Estimates, from a fitted model

Columns: ML-estimated hardness H [GPa]; ML-estimated Debye temperature [kelvin]
MnSb2, 2.6 246
Fe0.91Co0.09Pt, 3.2 307
SiAu3, 3.0 160
TaNbPt [Im-3m], 7.8 282
MnCu2Ga, 2.6 300
GaP0.94Bi0.06, 8 406
Co2B4W, 14 683
BSbPd, 7.3 310
GaFeCoPd, 3.4 313
Bi2.8908Sb0.0292Pb0.02Te1.01Se1.73S0.32, 0.9 154
Zr0.28Os0.72, 10 338
Ni2B7, 24 869
Ba2GdTaO6, 6.6 388
Ti0.33Zr0.67B2, 24 984
Pt5S4, 6.5 281
V0.99Ti0.01C0.996, 31 937
ZnGa6, 2.6 284
Mg3Hg4Ge3Mo2O17, 5.1 314
Fe2CoP4, 10 613
TiGe [No. 62], 9 476
Tl2Si(AsS3)2, 0.60 176
CoIn2Se4 [No. 12], 2.3 195
FeH2, 4.2 640
Ni5O2, 4.9 393
SiAu4C4, 4.6 195
Sr5HfRu2O11, 9 407
Ce4Ni13C4, 5.8 308
Pr0.8Sr0.2B6, 26 708
Eu5Te3, 1.4 163
GaNiP, 7.0 382
Sb0.03C0.97, 45 1020
YbCa2Sb2 [P-3m1], 2.8 223